1. CsMgYF$_6$ (space group Imma, #74): ML-r2SCAN + spin-orbit coupling valence spin splitting coefficient α 0.0000 eV Å
2. Ba2CaP2 (space group P-3m1): ML-r2SCAN + spin-orbit coupling valence spin splitting coefficient α 0.0000 eV Å
3. C$_{12}$H$_{10}$Li$_2$O$_6$ (space group C2/c, #15): ML-r2SCAN + spin-orbit coupling valence spin splitting coefficient α 0.0000 eV Å
4. CsCd2Cl5 (space group P-1): ML-r2SCAN + spin-orbit coupling valence spin splitting coefficient α 0.0000 eV Å
5. Ba$_3$Te$_2$O (space group Immm, #71): ML-r2SCAN + spin-orbit coupling valence spin splitting coefficient α 0.0000 eV Å
6. BiCrO$_4$Cl (space group Pnnm, #58): ML-r2SCAN + spin-orbit coupling valence spin splitting coefficient α 0.0000 eV Å
7. LiCeBiO$_4$ (space group Imma, #74): ML-r2SCAN + spin-orbit coupling valence spin splitting coefficient α 0.0000 eV Å
8. La(SO$_4$)(OH) (space group P2$_1$/c, #14): ML-r2SCAN + spin-orbit coupling valence spin splitting coefficient α 0.0000 eV Å
9. CaMg$_{14}$CdO$_{16}$ (space group Pmmm, #47): ML-r2SCAN + spin-orbit coupling valence spin splitting coefficient α 0.0000 eV Å
10. MgBi$_6$O$_4$(AsO$_4$)$_4$ (space group P$\bar{1}$, #2): ML-r2SCAN + spin-orbit coupling valence spin splitting coefficient α 0.0000 eV Å
11. RbCa$_2$NpO$_6$ (space group R3, #146): ML-r2SCAN + spin-orbit coupling valence spin splitting coefficient α 0.2005 eV Å
12. C$_7$H$_{10}$FN$_3$O$_3$S (space group P$\bar{1}$, #2): ML-r2SCAN + spin-orbit coupling valence spin splitting coefficient α 0.0000 eV Å
13. C$_5$H$_{16}$GaN$_2$O$_4$ (space group P$\bar{1}$, #2): ML-r2SCAN + spin-orbit coupling valence spin splitting coefficient α 0.0000 eV Å
14. C$_4$H$_4$N$_4$Br$_2$ (space group P2$_1$/c, #14): ML-r2SCAN + spin-orbit coupling valence spin splitting coefficient α 0.0000 eV Å
15. C2H3SrCl2N3S (space group P21/c): ML-r2SCAN + spin-orbit coupling valence spin splitting coefficient α 0.0000 eV Å
16. C12H9Br2O4P (space group Pc): ML-r2SCAN + spin-orbit coupling valence spin splitting coefficient α 0.0776 eV Å
17. MgSc$_2$O$_4$ (space group Fd$\bar{3}$m, #227): ML-r2SCAN + spin-orbit coupling valence spin splitting coefficient α 0.0000 eV Å
18. Al$_3$Sb$_2$PO$_9$ (space group C2/c, #15): ML-r2SCAN + spin-orbit coupling valence spin splitting coefficient α 0.0000 eV Å
19. glaserite-type Rb$_3$Lu(PO$_4$)$_2$: ML-r2SCAN + spin-orbit coupling valence spin splitting coefficient α 0.0000 eV Å
20. S$_8$H$_8$Cl$_2$N$_4$Pd (space group P$\bar{1}$, #2): ML-r2SCAN + spin-orbit coupling valence spin splitting coefficient α 0.0000 eV Å
21. Mg$_2$(BO$_3$)(OH) (space group Pnma, #62): ML-r2SCAN + spin-orbit coupling valence spin splitting coefficient α 0.0000 eV Å
22. AcI$_2$Br (space group Cmcm, #63): ML-r2SCAN + spin-orbit coupling valence spin splitting coefficient α 0.0000 eV Å
23. LiCa$_2$NH$_2$ (space group Pnma, #62): ML-r2SCAN + spin-orbit coupling valence spin splitting coefficient α 0.0000 eV Å
24. Li$_2$HfTe$_6$Mo$_3$ (space group Pnnm, #58): ML-r2SCAN + spin-orbit coupling valence spin splitting coefficient α 0.0000 eV Å